Rough figures, taken from calculations and perturbed at random

Compound  Symmetry  Case  Theory  Energy of the +1/0 transition below the conduction band bottom [eV]
monoclinic HfO2  P21/c  nearest-neighbour configuration of a vacancy on the O sublattice and a single Ti atom replacing Hf  approximate HSE06  1.58
α-quartz SiO2  P3221  Zr at a Si site next to Zr substituting for Si  approximate HSE06  7.54